# Surrogate-model predictions

largely disordered Lu₃W gate electrode on a-Al₂O₃, with 4.5 interfacial O atoms per nm²
functional: ML-DFT-r2SCAN
remark: a learned potential made the glass
ideal work of separation with unrelaxed surfaces: 3.93 J/m²